Values estimated by a neural network (not calculations).

Within ML-DD-RSH-CAM, gallium incorporated on the germanium sublattice in Li₄GeO₄ in P-1, no. 2 (remark: further charges may be stable) is found to have a transition level below conduction band (+1/0) of 5.98 eV.